Estimates, from a fitted model

# ML-estimated formation enthalpy [eV/atom]
LiIO₂F₂: -1.52
CeFeC₂: -0.38
RbSn5: -0.18
LiPb₃ (Pm3̄m): -0.17
Cs2CeBr6: -2.09
Nb₆.₁Cu₆.₉: 0.00
KNaH2: -0.27
O7V2Nd2: -3.20
KCl₀.₁₉Br₀.₈₁: -2.08
GdAl₆: -0.28
NaFeH₂CO₅: -1.54
Rb2SnSO5: -1.88
Mo2O5: -1.94
Y₂Ta: 0.03
Ba₄NbGaO₈: -3.02
IrS₁₄: -0.08